Predictions of a model fitted to DFT for known or invented materials (not simulated directly):

In(101) on SrF2(110) (fluorite structure) by ML-r2SCAN+rVV10 (remark: this method failed a lab check) → interfacial cleavage energy 0.4 J/m²
film of Ce (001) on ReB$_{2}$ (10$\bar{1}$0) (rhenium diboride structure) by ML-r2SCAN+rVV10 (remark: this method failed a lab check) → interfacial cleavage energy 4.3 J/m²
CuPd(110) on HfO2(111) (baddeleyite structure) by ML-r2SCAN+rVV10 (remark: this method failed a lab check) → interfacial cleavage energy 1.3 J/m²
film of Sr (001) on La$_{2}$SiO$_{5}$ (100) (X1 oxyorthosilicate structure) by ML-r2SCAN+rVV10 (remark: this method failed a lab check) → interfacial cleavage energy 0.9 J/m²
Nb(110) on TiC(001) (rock salt structure) by ML-r2SCAN+rVV10 (remark: this method failed a lab check) → interfacial cleavage energy 3.8 J/m²
film of Pb (001) on NaCl (001) (rock salt structure) by ML-r2SCAN+rVV10 (remark: this method failed a lab check) → interfacial cleavage energy 0.2 J/m²
film of Pd (111) on HfSiO$_{4}$ (100) (zircon structure) by ML-r2SCAN+rVV10 (remark: this method failed a lab check) → interfacial cleavage energy 1.0 J/m²
film of Sr (111) on CoSi$_{2}$ (110) (fluorite structure) by ML-r2SCAN+rVV10 (remark: this method failed a lab check) → interfacial cleavage energy 2.4 J/m²
film of Cu (111) on VN (110) (rock salt structure) by ML-r2SCAN+rVV10 (remark: this method failed a lab check) → interfacial cleavage energy 2.8 J/m²
film of Bi (0001) on LaAlO$_{3}$ (10$\bar{1}$4) (rhombohedral perovskite structure) by ML-r2SCAN+rVV10 (remark: this method failed a lab check) → interfacial cleavage energy 0.4 J/m²
film of Pd (001) on PtSi (011) (MnP structure) by ML-r2SCAN+rVV10 (remark: this method failed a lab check) → interfacial cleavage energy 3.8 J/m²
film of RuAl (110) on In$_{2}$O$_{3}$ (110) (bixbyite structure) by ML-r2SCAN+rVV10 (remark: this method failed a lab check) → interfacial cleavage energy 2.0 J/m²
Sb(0001) on NbSi2(11−21) (C40 structure) by ML-r2SCAN+rVV10 (remark: this method failed a lab check) → interfacial cleavage energy 1.1 J/m²
film of Ni (111) on Sn-terminated Zr$_{2}$SnC (0001) (211 MAX structure) by ML-r2SCAN+rVV10 (remark: this method failed a lab check) → interfacial cleavage energy 3.3 J/m²
Cd(0001) on V-ended V3Si(001) (A15 structure) by ML-r2SCAN+rVV10 (remark: this method failed a lab check) → interfacial cleavage energy 2.3 J/m²
film of Sr (001) on WO$_{3}$ (001) (monoclinic tungsten trioxide structure) by ML-r2SCAN+rVV10 (remark: this method failed a lab check) → interfacial cleavage energy 2.9 J/m²